* orthorhombic Sc12Si5Ba (Immm, No. 71): ML-r2SCAN estimated energy band gap 0.00 eV